| Crystal | Space group | System | Method | Remark | Result |
|---|---|---|---|---|---|
| In₆Ti₂OF₁₅ | I4̄m2, tetragonal | - | ML-r2SCAN+U | - | electron effective mass 6.4 electron masses |
| Be₃Zn₃Se₄S₂ | Cm, monoclinic | neutral Be vacancy, Be-rich conditions | ML-r2SCAN+rVV10 | - | formation energy 4.09 eV |
| BAl₃O₆ | P1̄, triclinic | - | ML-DFT-r2SCAN | - | static dielectric constant 8.2 |
| amorphous Nb65B18Fe17 | - | - | ML-DFT-r2SCAN | a learned potential made the glass | density 7.90 g/cm³ |
| InZr4Se8 | P42/nnm | - | ML-r2SCAN+rVV10 | - | formation energy -1.39 eV per atom |
| Fd3̄m TiW(100) [bcc (100)]/R3̄c TeO₃(112̄0) interface | - | - | ML-r2SCAN+rVV10 with HSE06 band edges | this method failed a lab check | electron barrier -0.29 eV |
| VMg₂N₃ | Imm2, orthorhombic | - | ML-DD-r2SCANH with spin-orbit coupling | - | predicted band gap 2.72 eV |
| BaSrCe2O6 | Pmc21 | (010) surface, from the bulk band edges | ML-DFT-HSE06 | - | ionization energy 5.38 eV |